Estimated by a model fitted to DFT

With estimated HSE06, we obtain for a niobium-for-germanium substitution neighboring a phosphorus-for-germanium substitution (Nb_Ge–P_Ge) in α-quartz germanium(IV) oxide (P3121, No. 152) a pairing energy for Nb_Ge^0 + P_Ge^-1 ⇌ (Nb_Ge-P_Ge)^-1 (energy cost of separating the pair) of 0.98 eV.
Calculations on Te on O's site next to a vacancy of Zn in InGaZnO4 (P2/m) (an ordered alloy) with estimated HSE06 yield a pairing energy for Te_O^0 + V_Zn^-2 ⇌ (Te_O-V_Zn)^-2 (energy cost of separating the pair) of 1.36 eV.
Calculations on Si on O's site next to interstitial Cr in wurtzite ZnO (P63mc) with ML-estimated HSE06 yield a pairing energy for Si_O^0 + Cr_i^+1 ⇌ (Si_O-Cr_i)^+1 (energy cost of separating the pair) of 0.89 eV.
With ML-HSE06, we obtain for a lutetium-for-hafnium substitution neighboring a magnesium-for-hafnium substitution (Lu_Hf–Mg_Hf) in m-hafnium(IV) oxide a pairing energy for Lu_Hf^+1 + Mg_Hf^+1 ⇌ (Lu_Hf-Mg_Hf)^+2 (energy cost of separating the pair) of 0.7 eV.
With surrogate HSE06, we obtain for a substitutional barium dopant neighboring a substitutional zinc dopant (Ba_Ge–Zn_Ge) in alpha-germanium a pairing energy for EF at midgap (energy cost of separating the pair) of 1.18 eV.
Calculations on a cadmium-for-aluminum substitution neighboring an interstitial lithium atom (Cd_Al–Li_i) in corundum (aluminum(III) oxide) with ML-estimated HSE06 yield a pairing energy for Cd_Al^-1 + Li_i^-1 ⇌ (Cd_Al-Li_i)^-2 (energy cost of separating the pair) of 0.5 eV.
With ML-HSE06, we obtain for Sn on Ti's site next to W on Ti's site in rutile TiO2 (P42/mnm) a pairing energy for Sn_Ti^0 + W_Ti^0 ⇌ (Sn_Ti-W_Ti)^0 (energy cost of separating the pair) of -0.04 eV.
Calculations on interstitial Co next to interstitial Cr in wurtzite BeO (P63mc) with surrogate HSE06 yield a pairing energy for Co_i^+2 + Cr_i^+2 ⇌ (Co_i-Cr_i)^+4 (energy cost of separating the pair) of -2.03 eV.